Machine-learning estimates for possibly hypothetical materials

[ML-r2SCAN+rVV10 shifted to the HSE06 gap] C12H16CuN2O6 (P-1): predicted absorption threshold measured from the band-gap energy = 0.46 eV